Machine-learning estimates, not calculations

ML-estimated r2SCAN+rVV10 predicts that Fm-3m NiSi2(110) on top of Fm-3m YH2(111) has a work of separation of 1.85 J/m².
ML-estimated r2SCAN+rVV10 gives I-43d Y2C3(110) on P-6m2 NbN(10-11) a work of separation of 2.83 J/m².
ML-estimated r2SCAN+rVV10 predicts that Pm-3m TaIr3(100) on top of Fm-3m Co2FeAl(110) has a work of separation of 5.34 J/m².
ML-estimated r2SCAN+rVV10 gives Fm-3m Rh(111) on top of C2/c LaNbO4(010) (remark: this method failed a lab check: work of separation) a work of separation of 1.12 J/m².
ML-estimated r2SCAN+rVV10 gives Cmcm LaRh(111) on top of P-6m2 WC(10-10) a work of separation of 3.19 J/m².
ML-estimated r2SCAN+rVV10 gives Sr(111) on top of VSi-terminated A15-type V3Si(001) (remark: this method has passed no lab check, and failed one on pairs that react) a work of separation of 1.92 J/m².
ML-estimated r2SCAN+rVV10 predicts that Pm-3m SrMg(100) on top of Pm-3m CoGa(111) has a work of separation of 2.82 J/m².
ML-estimated r2SCAN+rVV10 gives I4/mmm Pt2Si(112) on top of Pnnm CrB4(101) a work of separation of 2.94 J/m².
ML-estimated r2SCAN+rVV10 predicts that P6/mmm YGa2(10-11) on P-3m1 Ge2Sb2Te5(0001) (remark: this method failed a lab check: work of separation) has a work of separation of 0.77 J/m².
ML-estimated r2SCAN+rVV10 gives Pnma TiSi(210) on top of Fm-3m Xe(100) (remark: this method failed a lab check: work of separation) a work of separation of 0.19 J/m².
ML-estimated r2SCAN+rVV10 predicts that P63/mmc AlTi4N3(0001) on P63mc CdBr2(0001) (remark: this method failed a lab check: work of separation) has a work of separation of 1.58 J/m².
ML-estimated r2SCAN+rVV10 gives Ir(001) on TiAl-ended Ti3AlN(111) (antiperovskite structure) (remark: this method has passed no lab check, and failed one on pairs that react) a work of separation of 6.53 J/m².
ML-estimated r2SCAN+rVV10 gives P4/mmm MnPd(110) on Pm-3m TiIr3(110) a work of separation of 4.23 J/m².
ML-estimated r2SCAN+rVV10 gives I4/mmm In(101) on top of I-42d SiO2(101) (remark: this method failed a lab check: work of separation) a work of separation of 1.57 J/m².
ML-estimated r2SCAN+rVV10 predicts that Pnma CoB(210) on top of Fm-3m HoN(100) (remark: this method failed a lab check: work of separation) has a work of separation of 2.07 J/m².
ML-estimated r2SCAN+rVV10 predicts that Pm-3n Cr3Si(100) on top of I-4 BPO4(100) (remark: this method failed a lab check: work of separation) has a work of separation of 0.73 J/m².
ML-estimated r2SCAN+rVV10 predicts that Fe(110) on YAlO3(100) (orthorhombic perovskite structure) (remark: this method failed a lab check: a work of adhesion's change between two substrates) has a work of separation of 1.75 J/m².
ML-estimated r2SCAN+rVV10 predicts that Cmcm AgCuS(001) on P63mc ZnS(0001)A [4H polytype] has a work of separation of 1.82 J/m².
ML-estimated r2SCAN+rVV10 predicts that P21/m NbSe3(001) on P4/nmm Ta2Se(001) has a work of separation of 0.48 J/m².
ML-estimated r2SCAN+rVV10 predicts that P4/mmm MnPd(001) on top of Fddd TiSi2(010) has a work of separation of 3.14 J/m².
ML-estimated r2SCAN+rVV10 gives Pm-3m Ba3SnO(100) on R-3m KNdS2(10-14) (remark: this method failed a lab check: work of separation) a work of separation of 0.75 J/m².
ML-estimated r2SCAN+rVV10 predicts that P6/mmm MgB2(10-11) on top of Cmce Ga(100) has a work of separation of 1.83 J/m².
ML-estimated r2SCAN+rVV10 gives Pm-3m NbRh3(100) on I4/mmm In(110) a work of separation of 3.23 J/m².
ML-estimated r2SCAN+rVV10 predicts that I4_1md NbP(103) on top of Cmc2_1 Rb2Se3(110) (remark: this method failed a lab check: work of separation) has a work of separation of 0.8 J/m².